Machine-learning estimates for known or invented materials (not first-principles results):

Formula; Symmetry; Theory; Remark; Result
NbPt2–Si(001) interface, with interfacial Te; -; ML-r2SCAN with HSE06 band edges; this method failed a lab check; n-SBH 0.47 eV
RbZnZrF7; P21/c; ML-r²SCAN; -; E_form -3.48 eV per atom
tetragonal AgAlSe2(103) on top of monoclinic Ga2O3(100); -; ML-r2SCAN+rVV10 with HSE06 band edges; -; Ev(AgAlSe2) - Ev(Ga2O3) 2.63 eV
K3Mg2Po2Ge3Pb3; Pmn21; ML-r2SCAN+rVV10; -; predicted bandgap 0.00 eV